Machine-learning estimates, not calculations

Compound & Functional & Remark & Work of separation [J/m²] \\
\hline
tetragonal calcium peroxide (001) covered by trigonal silver subfluoride (10$\bar{1}$0) & ML-estimated r2SCAN+rVV10 & this method failed a lab check: work of separation & 0.8 \\
lanthanum(111)/molybdenum monoboride (110) & ML-estimated r2SCAN+rVV10 & this method has passed no lab check, and failed one on pairs that react & 3.1 \\
cubic aluminum antimonide (100) covered by hexagonal LaGa$_{2}$(10$\bar{1}$2) & ML-estimated r2SCAN+rVV10 & this method failed a lab check: work of separation & 1.7 \\
cubic lithium bromide (100) covered by tetragonal yttrium disilicide (101) & ML-estimated r2SCAN+rVV10 & this method failed a lab check: work of separation & 0.6 \\
hexagonal gallium(II) sulfide (0001) covered by cubic LaZn(110) & ML-estimated r2SCAN+rVV10 & this method failed a lab check: work of separation & 0.8 \\
hexagonal osmium(0001) covered by hexagonal zirconium(10$\bar{1}$1) & ML-estimated r2SCAN+rVV10 & - & 5.1 \\
cubic rubidium iodide (110) covered by cubic HoTl(110) & ML-estimated r2SCAN+rVV10 & this method failed a lab check: work of separation & 0.5 \\
tetragonal pentatungsten trisilicide (100) covered by cubic cobalt(110) & ML-estimated r2SCAN+rVV10 & - & 3.7 \\